Neural-network predictions:

ML-DFT (r2SCAN) run on SrTiAu [P4/nmm] finished: imaginary part of the dielectric constant due to interband transitions at 1.5 eV = 17.8
ML-r²SCAN+rVV10 run on KMgCl3 [Pnma] finished: Debye temperature from the mean phonon frequency = 318 K